Surrogate-model predictions

[estimated r²SCAN+rVV10] orthorhombic scandium monogermanide (111) deposited on rhombohedral titanium(III) oxide (01-12): work per unit area to separate the interface into two free surfaces = 1.49 J/m2
[estimated r²SCAN+rVV10] Fm-3m Ir(100) on P63/mmc NiAs(10-10): work per unit area to separate the interface into two free surfaces = 3.42 J/m2
[estimated r²SCAN+rVV10] hexagonal indium nitride (11-20) deposited on cubic cesium fluoride (100): work per unit area to separate the interface into two free surfaces = 0.83 J/m2
[estimated r²SCAN+rVV10] P-3m1 ZrTe2(0001) on Fm-3m HoN(100) (remark: this method failed a lab check: work of separation): work per unit area to separate the interface into two free surfaces = 0.47 J/m2
[estimated r²SCAN+rVV10] tetragonal iridium oxide (100) deposited on tetragonal gold(I) iodide (001) (remark: this method failed a lab check: work of separation): work per unit area to separate the interface into two free surfaces = 0.45 J/m2
[estimated r²SCAN+rVV10] cubic molybdenum(110) deposited on monoclinic Ag2ZnSiO4(010) (remark: this method failed a lab check: work of separation): work per unit area to separate the interface into two free surfaces = 2.39 J/m2
[estimated r²SCAN+rVV10] Fm-3m ScSe(100) on I-42d ZnGeP2(100) (remark: this method failed a lab check: work of separation): work per unit area to separate the interface into two free surfaces = 1.19 J/m2
[estimated r²SCAN+rVV10] cubic palladium(110) deposited on cubic calcium(110): work per unit area to separate the interface into two free surfaces = 3.73 J/m2
[estimated r²SCAN+rVV10] gallium(010)/anatase-type titanium dioxide (101) (remark: this method failed a lab check: a work of adhesion's change between two substrates): reversible work per unit area to separate the interface into two free surfaces = 0.58 J/m2
[estimated r²SCAN+rVV10] cubic lanthanum hafnate (110) deposited on monoclinic zirconium triselenide (001): work per unit area to separate the interface into two free surfaces = 0.34 J/m2
[estimated r²SCAN+rVV10] orthorhombic ZrPtGe(001) deposited on cubic calcium(100): work per unit area to separate the interface into two free surfaces = 2.81 J/m2
[estimated r²SCAN+rVV10] P63/mmc Ru2B3(10-10) on P63/mmc Ti2GaN(10-10): work per unit area to separate the interface into two free surfaces = 2.98 J/m2
[estimated r²SCAN+rVV10] monoclinic Nb2Se3(10-1) deposited on cubic Co2FeAl(111): work per unit area to separate the interface into two free surfaces = 1.76 J/m2
[estimated r²SCAN+rVV10] molybdenum(110)/lanthanum aluminate (11−20) (remark: this method failed a lab check: a work of adhesion's change between two substrates): reversible work per unit area to separate the interface into two free surfaces = 1.87 J/m2
[estimated r²SCAN+rVV10] Pm-3m NdCd(110) on Fd-3m NdPt2(100): work per unit area to separate the interface into two free surfaces = 2.68 J/m2
[estimated r²SCAN+rVV10] orthorhombic scandium monogermanide (010) deposited on cubic tantalum nitride (100): work per unit area to separate the interface into two free surfaces = 1.76 J/m2
[estimated r²SCAN+rVV10] cubic magnesium stannide (110) deposited on cubic yttrium platinum antimonide (100): work per unit area to separate the interface into two free surfaces = 1.54 J/m2
[estimated r²SCAN+rVV10] I-42d AgGaTe2(101) on Pnma Sb2S3(100): work per unit area to separate the interface into two free surfaces = 0.22 J/m2
[estimated r²SCAN+rVV10] cobalt aluminide (110)/zinc gallate (001) (remark: this method failed a lab check: a work of adhesion's change between two substrates): reversible work per unit area to separate the interface into two free surfaces = 1.35 J/m2
[estimated r²SCAN+rVV10] Pm-3m NiAl(110) on I41/amd Mo2N(100): work per unit area to separate the interface into two free surfaces = 3.05 J/m2
[estimated r²SCAN+rVV10] Im-3m Nb(111) on Pm-3m LuPd(111): work per unit area to separate the interface into two free surfaces = 3.78 J/m2
[estimated r²SCAN+rVV10] tetragonal pentavanadium trisilicide (100) deposited on tetragonal Sr4P2O(001) (remark: this method failed a lab check: work of separation): work per unit area to separate the interface into two free surfaces = 2 J/m2
[estimated r²SCAN+rVV10] Pnma Ru4Si3(010) on Pm-3m FeNi3(111): work per unit area to separate the interface into two free surfaces = 4.29 J/m2
[estimated r²SCAN+rVV10] tetragonal tungsten disilicide (110) deposited on cubic LiGa(111): work per unit area to separate the interface into two free surfaces = 1.99 J/m2